Estimated by a model fitted to DFT

tetragonal Ba2ZnN2(110) covered by hexagonal NbAu2(10-10) | surrogate r2SCAN+rVV10 (remark: this method failed a lab check: work of separation) | W_sep 2.8 J/m2
tetragonal MgSb2O6(100) covered by hexagonal NbAu2(10-11) | surrogate r2SCAN+rVV10 (remark: this method failed a lab check: work of separation) | W_sep 2.6 J/m2
cubic SrF2(110) covered by rhombohedral RbSmS2(10-14) | surrogate r2SCAN+rVV10 | W_sep 0.7 J/m2
tetragonal TaAs(101) covered by orthorhombic Ru2Si(001) | surrogate r2SCAN+rVV10 | W_sep 3.9 J/m2
InSe(0001) [P-6m2] covered by monoclinic Ir4Si5(001) | surrogate r2SCAN+rVV10 (remark: this method failed a lab check: work of separation) | W_sep 0.7 J/m2
Fm-3m Fe3Al(110) on Fm-3m Mg2Si(111) | surrogate r2SCAN+rVV10 (remark: this method failed a lab check: work of separation) | W_sep 1.7 J/m2
cubic ZnS(110) covered by cubic NiAl(110) | surrogate r2SCAN+rVV10 (remark: this method failed a lab check: work of separation) | W_sep 0.9 J/m2
cubic ScNiBi(110) covered by tetragonal CdSnAs2(110) | surrogate r2SCAN+rVV10 | W_sep 1.9 J/m2
tetragonal PbTiO3(100) covered by cubic KZnF3(110) | surrogate r2SCAN+rVV10 | W_sep 1.2 J/m2
orthorhombic Ca3SiO(110) covered by hexagonal BN(0001) | surrogate r2SCAN+rVV10 | W_sep 0.4 J/m2
YF3(001)/Pt(111) interface | surrogate r2SCAN+rVV10 (remark: this method failed a lab check: a work of adhesion's change between two substrates) | W_sep 0.6 J/m2
Fm-3m NdSe(100) on Pmna PdP2O6(010) | surrogate r2SCAN+rVV10 (remark: this method failed a lab check: work of separation) | W_sep 1.6 J/m2
orthorhombic ZnAs(010) covered by hexagonal YSi2(10-11) | surrogate r2SCAN+rVV10 (remark: this method failed a lab check: work of separation) | W_sep 1.1 J/m2
tetragonal CuAlSe2(101) covered by tetragonal CrO2(110) | surrogate r2SCAN+rVV10 (remark: this method failed a lab check: work of separation) | W_sep 1.5 J/m2
P6/mmm TiB2(10-12) on Cmcm HfSi2(021) | surrogate r2SCAN+rVV10 | W_sep 3 J/m2
hexagonal InN(0001)B covered by tetragonal Ti2N(110) | surrogate r2SCAN+rVV10 (remark: this method failed a lab check: work of separation) | W_sep 4.5 J/m2